Values estimated by a neural network for possibly hypothetical materials (not first-principles results).

Ba2AcSbO6 (R-3) was studied in ML-HSE06, where its predicted VBM–CBM gap equals 5.55 eV. Within ML-HSE06, Pb1 S6 Sn1 Sr1 Ti1 (P2$_1$/m, no. 11) is found to have a predicted VBM–CBM gap of 1.12 eV. Within ML-HSE06, N1 O2 Y1 Zr1 (Pna2$_1$, no. 33) is found to have a predicted VBM–CBM gap of 4.14 eV. Cr1 K1 P2 S7 (C2, no. 5) was studied in ML-HSE06, where its predicted VBM–CBM gap equals 3.15 eV.